Estimates, from a fitted model

# ML-estimated bulk modulus [GPa]
MnC2N2O2: 47.5
manganese aluminum telluride MnAl2Te4: 32.7
Nb0.91Mo0.09: 179
Ho3BSb4: 73
Sm4MgPt intermetallic: 54
TeO: 33.5
aluminum(I) iodide: 17.5
K2NiC2O6: 48.3
LaLi: 23.7
La3Ru2 intermetallic: 58
FeC2N2: 49.5
terbium aluminum sulfide TbAlS2: 64
Be3Al1.97Cr0.03Si6O18 (No. 192): 178
potassium barium cobalt oxide K6Ba1.4Co0.6O5: 38.7
Gd0.55Y0.45Ni3 intermetallic: 128
tantalum niobium nitride Ta0.4Nb0.6N0.927: 335
C6Mn4O25P2Rb6: 52
Al0.36Fe0.64HO2 (Pmn21): 165
BaSc2Al9 intermetallic: 70
strontium holmium chloride Sr0.4Ho0.6Cl2.34: 36.1
Nb2GeSn (No. 194): 143
Ta5W4 intermetallic: 244
BaFeO2: 89
YC0.938O0.029: 116